Estimates from a network trained on simulations for materials that may not exist

Calculations on 1L WSe$_{2}$/CuZn(110) with ML-r2SCAN+rVV10 with HSE06 band edges (remark: this method failed a lab check) yield an n-type Schottky barrier height of 0.66 eV.
Calculations on K$_{3}$AuO (potassium auride oxide) [Pm-3m] with ML-HSE06 yield an ε$_{∞}$ of 3.77.
With ML-r2SCAN with HSE06 band edges, we obtain for F vacancy in GaScF6 [R-3] (remark: further charges may be stable) an acceptor level (0/1-) above E$_{v}$ of 6.91 eV.
Calculations on the (1 0 2) surface plane of RuSiO$_{4}$ [P1] with ML-r2SCAN yield an electron work function of 6.27 eV.